Approximate values from a learned model for possibly hypothetical materials (not simulated directly)

* AlSb (100) (F-43m) grown on KLaO2 (0001) (R-3m): ML-r²SCAN+rVV10 with HSE06 band edges valence offset (film less substrate) -0.2 eV